Estimated by a model fitted to DFT

1. silicon carbide (space group #186), tantalum diffusing interstitially, 4H, charge state -1: ML-predicted r²SCAN migration barrier 2.3 eV
2. scandia (space group #206), sulfur–vacancy pair moving on the oxygen sublattice, bixbyite, charge state +2: surrogate r²SCAN migration barrier 1.8 eV
3. aluminum oxide (space group #167), phosphorus diffusing interstitially, corundum, charge state +1: estimated r²SCAN migration barrier 1.94 eV
4. gallium(III) oxide (space group #12), zinc–vacancy pair moving on the gallium sublattice, β-phase, charge state -3: ML-r²SCAN migration barrier 2.14 eV
5. LaAlO3 (space group R-3c), Fe migration by the interstitial mechanism, rhombohedral, charge +2: ML-estimated r²SCAN migration barrier 1.33 eV
6. beryllia (space group #186), tungsten diffusing interstitially, wurtzite, charge state +6: ML-estimated r²SCAN migration barrier 3.8 eV
7. zinc telluride (space group #216), iron–vacancy pair moving on the zinc sublattice, zinc-blende, charge state 0: estimated HSE migration barrier 1.42 eV
8. silicon dioxide (space group #154), nitrogen–vacancy pair moving on the oxygen sublattice, α-quartz, charge state 0: ML-r²SCAN migration barrier 4.49 eV
9. gallium(III) phosphide (space group #216), germanium diffusing interstitially, zinc-blende, charge state +2: ML-estimated r²SCAN migration barrier 1.35 eV
10. stannic oxide (space group #136), rhenium diffusing interstitially, rutile, charge state +3: surrogate r²SCAN migration barrier 1.5 eV
11. cobalt (space group #194), hydrogen–vacancy pair moving on the cobalt sublattice, hcp: surrogate r²SCAN migration barrier 0.6 eV
12. titania (space group #136), scandium diffusing interstitially, rutile, charge state +3: ML-predicted r²SCAN migration barrier 0.78 eV